Estimates for ideal, clean interfaces

At the ML-r2SCAN+rVV10 level, Pb (001) on a NaF (110) (rock salt structure) substrate (remark: this method failed a lab check: a work of adhesion's change between two substrates) shows a work of separation of 0.31 J/m2.
At the ML-r2SCAN+rVV10 level, cubic Mo3Ge (111) on top of orthorhombic W2C (101) shows a work of separation of 5.24 J/m2.
At the ML-r2SCAN+rVV10 level, pyrochlore Bi2Ir2O7 (110) on top of cubic HfN (100) shows a work of separation of 3.32 J/m2.
According to ML-r2SCAN+rVV10, β-WP2 (021) on top of hexagonal Zr5Si3 (10-11) has a work of separation of 3.4 J/m2.
At the ML-r2SCAN+rVV10 level, Fm-3m ScS(100) on P63/mmc Ti(0001) shows a work of separation of 2.34 J/m2.
According to ML-r2SCAN+rVV10, hexagonal TiSe (10-10) on top of trigonal BiPO4 (10-10) (remark: this method failed a lab check: work of separation) has a work of separation of 1.28 J/m2.
At the ML-r2SCAN+rVV10 level, R-3m PtTe(0001) on I4/m Nb4N5(001) shows a work of separation of 1.03 J/m2.
According to ML-r2SCAN+rVV10, cubic LaRu2 (111) on top of cubic ZrB12 (111) has a work of separation of 4.85 J/m2.
According to ML-r2SCAN+rVV10, orthorhombic Hf3AlN (001) on top of tetragonal NbP (103) has a work of separation of 3.42 J/m2.
At the ML-r2SCAN+rVV10 level, C15 LuIr2 (100) on top of cubic ScS (100) shows a work of separation of 2.51 J/m2.
At the ML-r2SCAN+rVV10 level, cubic TiC (100) on top of cubic ScAuSn (100) (remark: this method failed a lab check: work of separation) shows a work of separation of 1.43 J/m2.
According to ML-r2SCAN+rVV10, AuCu3-type TmIn3 (100) on top of body-centered tetragonal In (001) has a work of separation of 1.66 J/m2.
At the ML-r2SCAN+rVV10 level, P63/mmc Ti(0001) on P63/mmc Co(0001) shows a work of separation of 5.22 J/m2.
At the ML-r2SCAN+rVV10 level, Fd-3m PrMg2(110) on Pnma LaYO3(100) (remark: this method failed a lab check: work of separation) shows a work of separation of 1.59 J/m2.
According to ML-r2SCAN+rVV10, B2 TbMg (111) on top of tetragonal Ba4Sb2O (101) (remark: this method failed a lab check: work of separation) has a work of separation of 1.18 J/m2.
According to ML-r2SCAN+rVV10, orthorhombic LaRh (001) on top of hexagonal VB2 (10-11) has a work of separation of 2.48 J/m2.
At the ML-r2SCAN+rVV10 level, orthorhombic VB (111) on top of rhombohedral GeTe (11-20) (remark: this method failed a lab check: work of separation) shows a work of separation of 1.92 J/m2.
According to ML-r2SCAN+rVV10, cubic TiN (100) on top of CsCl-type PrHg (100) has a work of separation of 1.69 J/m2.
According to ML-r2SCAN+rVV10, orthorhombic NiGe (101) on top of cubic Ba3SnO (111) has a work of separation of 1.97 J/m2.
At the ML-r2SCAN+rVV10 level, orthorhombic AuSn4 (001) on top of wurtz-stannite Cu2ZnSiS4 (110) (remark: this method failed a lab check: work of separation) shows a work of separation of 0.4 J/m2.
According to ML-r2SCAN+rVV10, C15 YNi2 (110) on top of tetragonal Sr2Nb5O9 (001) has a work of separation of 2.57 J/m2.
According to ML-r2SCAN+rVV10, Fd-3m LaRh2(111) on Pm-3m CoGa(111) has a work of separation of 3.12 J/m2.
At the ML-r2SCAN+rVV10 level, P63/mmc Ti3Al(0001) on P63/mmc Ta3AlC2(0001) shows a work of separation of 4.91 J/m2.
At the ML-r2SCAN+rVV10 level, tetragonal SrGa4 (112) on top of bcc Na (110) shows a work of separation of 0.88 J/m2.
According to ML-r2SCAN+rVV10, Pm-3m LaZn(110) on P-3m1 TiSe2(0001) has a work of separation of 1.73 J/m2.
According to ML-r2SCAN+rVV10, Ag(001) on LaPO4(001) (monazite structure) (remark: this method failed a lab check: a work of adhesion's change between two substrates) has a work of separation of 0.64 J/m2.
At the ML-r2SCAN+rVV10 level, bcc Mo (100) on top of tetragonal CuGaS2 (110) (remark: this method failed a lab check: work of separation) shows a work of separation of 2.84 J/m2.
At the ML-r2SCAN+rVV10 level, orthorhombic Cd2GeAs4 (001) on top of ferroelectric orthorhombic ZrO2 (100) shows a work of separation of 0.65 J/m2.
According to ML-r2SCAN+rVV10, cubic Pd3Sn (111) on top of tetragonal PbTiO3 (100) (remark: this method failed a lab check: work of separation) has a work of separation of 1.01 J/m2.
According to ML-r2SCAN+rVV10, bcc Mo (100) on top of cubic Rb2Se (110) (remark: this method failed a lab check: work of separation) has a work of separation of 1.03 J/m2.
According to ML-r2SCAN+rVV10, orthorhombic AuSn4 (001) on top of fcc Au (111) has a work of separation of 1.48 J/m2.
At the ML-r2SCAN+rVV10 level, tetragonal Ti5Te4 (110) on top of orthorhombic As2SO6 (001) (remark: this method failed a lab check: work of separation) shows a work of separation of 0.52 J/m2.